Surrogate-model predictions

| compound | case | functional | association energy (Cu_B⁻ + Cr_i⁺ → (Cu_B–Cr_i)⁰, > 0 is attractive) [eV] |
|---|---|---|---|
| hexagonal BN | Cr interstitial paired with a Cu atom occupying a B lattice site | surrogate HSE06 | 3.53 |